Surrogate-model predictions

formula; space group; system; functional; result
β-Si3N4; P63/m; complex of C in place of one N atom and In at a Si site; ML-predicted HSE06; fixed-charge binding energy for C_N(+1) + In_Si(0) → C_N–In_Si(+1) 0.94 eV
α-quartz GeO2; P3121; Ca on the Ge sublattice adjacent to an extra N atom between lattice sites; ML-predicted HSE06; reaction energy gain for Ca_Ge(-2) + N_i(0) → Ca_Ge–N_i(-2) 0.64 eV